crystal	symmetry	case	functional	remark	result
Ge1−xSnx (x = 0.03125)/Si1−xGex (x = 0.65625) heterojunction, (001) orientation, at the in-plane lattice constant of Si0.78125Ge0.21875	-	-	ML-HSE06 + spin-orbit coupling	this method failed a lab check	E_v(first layer) - E_v(second layer) 0.4 eV
K2PaTaO6	Fm-3m, #225	-	ML-HSE06	-	estimated band-gap energy 4.9 eV
monolayer SnS2 on AuAl2(111)	-	-	ML-r2SCAN+rVV10 with HSE06 band edges	this method failed a lab check	n-type SBH 0.4 eV
SrGa2Si2	P-3m1	-	ML-r²SCAN	-	ħω_p 2.6 eV
Tl2O2ICl	P1	-	ML-r2SCAN+rVV10	-	hole effective mass 1.4 mₑ
Cs4BaP6O18	P31c, #159	-	ML-r²SCAN	-	hole effective mass 26 mₑ
Cu3AlAs2	Amm2, #38	-	ML-r2SCAN+rVV10	-	formation enthalpy -0.1 eV/atom
amorphous Sb13As7Te64Ge16	-	-	ML-r2SCAN+D3	a learned potential made the glass	energy of formation (E_form) 0.1 eV/atom
Mo80Au14Fe6 amorphous alloy	-	-	ML-r²SCAN	a learned potential made the glass	gravimetric density 11.2 g/cm³
W	Im-3m	dilute As solute	ML-r²SCAN	-	dissolution energy from the elemental solute 1.9 eV
Y5Ti2Sn3MoC4	Pmmm, #47	vacancy-mediated Y self-diffusion, path: the easiest	ML-r2SCAN on a learned potential's paths	-	E_m 1.9 eV
Rb2AuICl6	I4/mmm, #139	-	ML-r2SCAN+rVV10	-	hole effective mass 0.5 mₑ
amorphous SiO2/HfO2 with a dipole layer of Zr oxide (3.6×10¹⁴ cations/cm²)	-	-	ML-r²SCAN	a learned potential made the glass; this method failed a lab check; the HfO2 is largely crystalline	Vth change -0.09 V
amorphous Fe87Ge13 oxide	-	-	ML-r2SCAN+rVV10	a learned potential made the glass	modulus of elasticity 95 GPa
Ti2Ga4NiAl3	Cmme, #67	-	ML-GGA-PBEsol	-	G-modulus 71 GPa
(0001)-oriented SrPd2In surface	P63/mmc, #194	-	ML-r²SCAN	-	work function φ 2.0 eV